These calculated values have been blurred a little, so none is exact

Si-I, complex of substitutional Ga on the Si site and the H interstitial at nearest-neighbour separation by approximate HSE06 => binding energy (positive if they attract) (Ga_Si(-1) + H_i(+1) → Ga_Si–H_i(0)) 1.09 eV
monoclinic HfO2, C on O's site next to W on Hf's site by approximate HSE06 (remark: the host may rearrange around C_O–W_Hf(+8); C_O–W_Hf(+8) may not be converged; C_O–W_Hf can rearrange into a lower defect; the host may rearrange around C_O(+6); C_O(+6) may not be converged) => reaction energy gain for C_O(+6) + W_Hf(+2) → C_O–W_Hf(+8) -2.16 eV